Properties predicted by machine learning for materials that may not exist

Calculations on Hf₀.₅₂Ta₀.₂₉B₀.₁₉ amorphous alloy with ML-r2SCAN (remark: a learned potential made the glass; the modulus is about 15% above a fully relaxed glass's) yield an E-modulus of 127 GPa.
Calculations on amorphous Ga77B9Si14 with ML-r2SCAN (remark: a learned potential made the glass; the modulus is about 15% above a fully relaxed glass's) yield an E-modulus of 80 GPa.
Calculations on a-Al₀.₈₉La₀.₁₁Ox with ML-r2SCAN+rVV10 (remark: a learned potential made the glass) yield an E-modulus of 137 GPa.
Calculations on a-Al₀.₆₄Te₀.₃₆O₁.₆₈ with ML-r2SCAN+rVV10 (remark: a learned potential made the glass) yield an E-modulus of 91 GPa.
Calculations on a-In₀.₅₇Sr₀.₃₉P₀.₀₄O₁.₃₄ with ML-r2SCAN+rVV10 (remark: a learned potential made the glass) yield an E-modulus of 73 GPa.
Calculations on a-Ba₀.₄₇Ta₀.₄₁Zr₀.₁₂O₁.₇₃ with ML-r2SCAN+rVV10 (remark: a learned potential made the glass) yield an E-modulus of 57 GPa.
Calculations on Fe₀.₈₃Zr₀.₁B₀.₀₇ amorphous alloy with ML-r2SCAN (remark: a learned potential made the glass; the modulus is about 15% above a fully relaxed glass's) yield an E-modulus of 134 GPa.
Calculations on a-Ti₀.₈₇La₀.₀₉Zr₀.₀₄O₁.₉₆ with ML-r2SCAN+rVV10 (remark: a learned potential made the glass) yield an E-modulus of 120 GPa.
With ML-r2SCAN+rVV10, we obtain for amorphous Si64K36 oxide (remark: a learned potential made the glass) an E-modulus of 38.2 GPa.
Calculations on amorphous S24Te76 with ML-r2SCAN+rVV10 (remark: a learned potential made the glass) yield an E-modulus of 18.1 GPa.
Calculations on amorphous Lu51Zr49 oxide with ML-r2SCAN+rVV10 (remark: a learned potential made the glass) yield an E-modulus of 130 GPa.
Calculations on a-S₀.₄₅Te₀.₃₁Ge₀.₂₄ with ML-r2SCAN+rVV10 (remark: a learned potential made the glass) yield an E-modulus of 16.7 GPa.